Machine-learning estimates, not calculations

Calculations on a film of RuAl(110) on TaN-terminated Ta2N(11−21) (ε-Fe2N structure) with ML-estimated r2SCAN+rVV10 (remark: this method has passed no lab check, and failed one on pairs that react) yield a work of separation W_sep of 4.4 J m-2.
With ML-estimated r2SCAN+rVV10, we obtain for a film of Pt3Sn(111) on BN(110) (zinc blende structure) (remark: this method failed its lab check) a work of separation W_sep of 1 J m-2.
Calculations on a V2C(010)/BaMg2Sb2(10-11) stack with ML-estimated r2SCAN+rVV10 (remark: this method failed a lab check: work of separation) yield a work of separation W_sep of 1.7 J m-2.
With ML-estimated r2SCAN+rVV10, we obtain for a TaN(10-10) [P-6m2]/SiC2N4(110) stack (remark: this method failed a lab check: work of separation) a work of separation W_sep of 0.9 J m-2.
Calculations on a Sb2Se3(101)/SrTiO3(110) stack with ML-estimated r2SCAN+rVV10 yield a work of separation W_sep of 0.5 J m-2.
With ML-estimated r2SCAN+rVV10, we obtain for a MnIr(110)/TiSi2(010) [Cmcm] stack a work of separation W_sep of 4.2 J m-2.
With ML-estimated r2SCAN+rVV10, we obtain for a RuAl(100)/SrSn(001) stack a work of separation W_sep of 2.8 J m-2.
Calculations on Pm-3m NdCd(110) on I4/mmm WSi2(110) with ML-estimated r2SCAN+rVV10 yield a work of separation W_sep of 2.8 J m-2.
Calculations on a FeCo(110)/Bi2O2Te(103) stack with ML-estimated r2SCAN+rVV10 (remark: this method failed a lab check: work of separation) yield a work of separation W_sep of 2 J m-2.
With ML-estimated r2SCAN+rVV10, we obtain for a Ta(110)/hexagonal CdS(11-20) stack (remark: this method failed a lab check: work of separation) a work of separation W_sep of 2.5 J m-2.
With ML-estimated r2SCAN+rVV10, we obtain for Cmcm CrB(010) on Pm-3m ZrRh3(100) a work of separation W_sep of 4.8 J m-2.
Calculations on P4/mmm CoPt(001) on P42/mnm IrO2(100) with ML-estimated r2SCAN+rVV10 yield a work of separation W_sep of 3.5 J m-2.
Calculations on an InP(110)/AlAs(110) stack with ML-estimated r2SCAN+rVV10 yield a work of separation W_sep of 1.9 J m-2.
Calculations on Fm-3m TbTe(100) on P-421m BaS3(001) with ML-estimated r2SCAN+rVV10 (remark: this method failed a lab check: work of separation) yield a work of separation W_sep of 1 J m-2.
Calculations on a HfC(100)/TbNiSb(100) stack with ML-estimated r2SCAN+rVV10 (remark: this method failed a lab check: work of separation) yield a work of separation W_sep of 2 J m-2.
With ML-estimated r2SCAN+rVV10, we obtain for a Mo2N(100)/In(101) stack a work of separation W_sep of 2 J m-2.